* GeZrO4 (C2/m), Ge migration by the vacancy mechanism, charge: 3, path: the easiest: ML-r2SCAN on a learned potential's paths barrier height for migration 1.84 eV
* Mo$_{2}$RuS$_{4}$ (P$\bar{1}$, No. 2), sulfur hopping between interstitial positions, path: the easiest: ML-r2SCAN+rVV10 on a learned potential's paths barrier height for migration 0.54 eV
* indium mononitride (P6$_{3}$mc, No. 186), vacancy-mediated indium self-diffusion, ion charge: 3, path: the easiest: ML-r2SCAN on a learned potential's paths barrier height for migration 1.66 eV
* strontium monoaluminate (P2$_{1}$/m, No. 11), vacancy-mediated strontium self-diffusion, ion charge: 2, path: the easiest: ML-HSE06 on a learned potential's paths barrier height for migration 1.41 eV
* In$_{4}$SbAs$_{3}$ (Pmn2$_{1}$, No. 31), antimony hopping between interstitial positions, ion charge: 3, path: the easiest: ML-HSE06 on a learned potential's paths barrier height for migration 0.58 eV
* TiAlCs$_{2}$O$_{3}$N (R3, No. 146), vacancy-mediated nitrogen self-diffusion, ion charge: 3, path: the easiest: ML-HSE06 on a learned potential's paths barrier height for migration 1.98 eV
* Ti$_{2}$Zr$_{5}$Hf$_{2}$Sr$_{2}$O$_{20}$ (R$\bar{3}$, No. 148), vacancy-mediated oxygen self-diffusion, ion charge: -2, path: the easiest: ML-HSE06 on a learned potential's paths barrier height for migration 0.78 eV
* HgCd3S4 (P-43m), Cd migration by the vacancy mechanism, charge: 2, path: the easiest: ML-HSE06 on a learned potential's paths barrier height for migration 0.95 eV
* Y$_{2}$OBr$_{3}$ (C2/m, No. 12), vacancy-mediated bromine self-diffusion, ion charge: 2, path: the easiest: ML-r2SCAN+rVV10 on a learned potential's paths barrier height for migration 0.98 eV
* Y$_{4}$RaBaO$_{8}$ (R3, No. 146), vacancy-mediated oxygen self-diffusion, ion charge: -2, path: the easiest: ML-r2SCAN on a learned potential's paths barrier height for migration 0.65 eV
* CoNaK$_{2}$Cl$_{6}$ (Immm, No. 71), sodium hopping between interstitial positions, ion charge: 1, path: the easiest: ML-r2SCAN+U+rVV10 on a learned potential's paths barrier height for migration 0.36 eV
* Ga$_{2}$PtCoO$_{6}$ (P$\bar{1}$, No. 2), vacancy-mediated platinum self-diffusion, ion charge: 2, path: the easiest: ML-r2SCAN+U on a learned potential's paths barrier height for migration 2.78 eV
* AlRhY (Cmcm, No. 63), vacancy-mediated yttrium self-diffusion, path: the easiest: ML-r2SCAN on a learned potential's paths barrier height for migration 1.20 eV
* Mg$_{3}$HgTe$_{4}$ (P$\bar{4}$3m, No. 215), vacancy-mediated magnesium self-diffusion, ion charge: 2, path: the easiest: ML-HSE06 on a learned potential's paths barrier height for migration 0.85 eV
* barium iron tantalate (P2$_{1}$/c, No. 14), vacancy-mediated barium self-diffusion, ion charge: 2, path: the easiest: ML-HSE06 on a learned potential's paths barrier height for migration 3.80 eV
* Zn$_{3}$MgSe$_{4}$ (P$\bar{4}$3m, No. 215), vacancy-mediated zinc self-diffusion, ion charge: 2, path: the easiest: ML-HSE06 on a learned potential's paths barrier height for migration 1.09 eV